Rough figures, taken from calculations and perturbed at random

approximate HSE06 run on HfO2 in Pca21, C on O's site next to F on O's site finished: complex binding energy (energy cost of separating the pair) for (C_O-F_O)⁻ formed from C_O²⁻ + F_O⁺ = 0.29 eV